Formula & Symmetry & Functional & Remark & Estimated band gap [eV] \\
\hline
Al₂Br₁₄CdLi₂Th & I4/mmm, #139 & ML-r²SCAN+rVV10 & - & 3.32 \\
Pd2InAl & Imma & ML-r2SCAN & - & 0.00 \\
Ca₂₇Mn₄SnO₃₂ (calcium manganese tin oxide) & Cmmm, #65 & ML-r²SCAN+U & - & 2.22 \\
Nd5AgSe8 & P21/c & ML-r2SCAN & 4f levels left out & 1.33 \\